| formula | symmetry | case | theory | remark | result |
|---|---|---|---|---|---|
| Sn | Im3̄m, #229 | isolated Ga solute atom | ML-r²SCAN | - | heat of solution from its element 0.3 eV |
| ruthenium (0001) in contact with titanium dioxide (101) (rutile structure) | - | - | ML-r²SCAN+rVV10 with HSE06 band edges | - | electron barrier 0.7 eV |
| TlSI | I4₁/a, #88 | - | ML-HSE06 | - | electronic permittivity 5.9 |
| amorphous Ba58V42 oxide | - | - | ML-r²SCAN | a learned potential made the glass | static dielectric constant 13 |
| Ca₈Cu₂O₉ (calcium copper oxide) | Pmn2₁, #31 | - | ML-r²SCAN, averaged at 300 K, over all directions | - | mean hole mass 7 mₑ |
| orthorhombic calcium orthostannate (010) covered by orthorhombic SrSn (111) | - | - | ML-r²SCAN+rVV10 with HSE06 band edges | this method failed a lab check | electron barrier 0.8 eV |
| Mg₃Cu₂Ga intermetallic | P3̄m1, #164 | (0001) surface | ML-r²SCAN | - | work function 3.7 eV |
| Sr₂HfMg₂Sn₃O₁₂ | P2₁/c, #14 | - | ML-HSE06 | - | estimated band gap 4.5 eV |
| C₁₄H₁₀Ag₂N₂O₉ | C2/c, #15 | Agᵢ diffusion, ion charge: 1, path: the easiest | ML-r²SCAN on a learned potential's paths | - | migration barrier 0.5 eV |
| AgCuO2 | P2/m | - | ML-r²SCAN+U | - | plasma frequency 2.2 eV |
| Cmcm CrB(010) on P42/mnm MgF2(100) | - | - | ML-r²SCAN+rVV10 | this method failed a lab check | work of separation 0.8 J/m² |
| ordered Sn₀.₅Ge₀.₅Se₀.₈S₀.₂ | C2/m, #12 | (111̄) surface | ML-r²SCAN+rVV10 | - | work function 4.5 eV |
| Sc₂GeP | Cmcm, #63 | - | ML-r²SCAN | - | bulk modulus 97 GPa |
| LiGaAl₄C₄ (lithium gallium aluminum carbide) | P3̄m1, #164 | (011̄2) surface | ML-r²SCAN | - | ionization energy 4.0 eV |
| Sr₁₁Tm₁₄IrO₃₄ (strontium thulium iridium oxide) | P4₂/nmc, #137 | - | ML-r²SCAN | - | mean lattice thermal conductivity with one isotope of each element at 300 K by the Boltzmann equation in r2SCAN 3.2 W/(m K) |
| a-Al₂O₃ with a Sr₃Cd metal gate, with 2 interfacial O atoms per nm² | - | - | ML-r²SCAN | a learned potential made the glass; this method failed a lab check | effective work function 3.2 eV |
| Sr₃MgO₄ (strontium magnesium oxide) | Pm3̄m, #221 | - | ML-r²SCAN | - | formation energy -2.8 eV/atom |
| ZnGeAs₂ | I4̄2d, #122 | vanadium at the Zn position | ML-HSE06 | further charges may be stable | transition level above valence band (+1/0) 0.5 eV |
| Y₆BeI₁₂ (yttrium beryllium iodide) | P1̄, #2 | T = 300 K | ML-r²SCAN | - | isotopically pure lattice thermal conductivity 0.6 W/(m K) |
| YSn3 on CdTe(110) | - | - | ML-r²SCAN | - | interface energy -0.1 J/m² |
| AlZrBiOx glass (Al:Zr:Bi = 54:36:10) | - | - | ML-r²SCAN+rVV10 | a learned potential made the glass | Young's modulus 131 GPa |
| BaCaZnSe₃ (barium calcium zinc selenide) | Cmcm, #63 | (130) surface | ML-r²SCAN+rVV10 | - | ionization energy 4.7 eV |
| CeTa₃Cu₆Se₁₈O₄₈ | P2₁/m, #11 | - | ML-HSE06 | - | electronic permittivity 3.7 |
| ErZnAsO | P4/nmm | at 300 K | ML-r²SCAN | - | isotopically pure lattice thermal conductivity 5 W/(m K) |